Estimates for ideal, clean interfaces

## CdSe(111)A [F4̄3m] with a VNi₃(112) [I4/mmm] overlayer
ML-estimated r2SCAN+rVV10 results
remark: this method failed a lab check: work of separation
work of interfacial separation: 1.75 J m⁻²